an In$_{0.625}$Al$_{0.25}$Ga$_{0.125}$As/GaAsSb (75% Sb) heterostructure, strained to GaAs (001) was studied in ML-HSE06 + spin-orbit coupling (remark: this method failed a lab check), where its ΔE$_{v}$ (In$_{0.625}$Al$_{0.25}$Ga$_{0.125}$As relative to GaAs$_{0.25}$Sb$_{0.75}$) equals -0.83 eV. an InGaP (87.5% In)/Ge heterostructure, strained to GaAs (001) was studied in ML-HSE06 + spin-orbit coupling (remark: this method failed a lab check), where its ΔE$_{v}$ (In$_{0.875}$Ga$_{0.125}$P relative to Ge) equals -0.84 eV.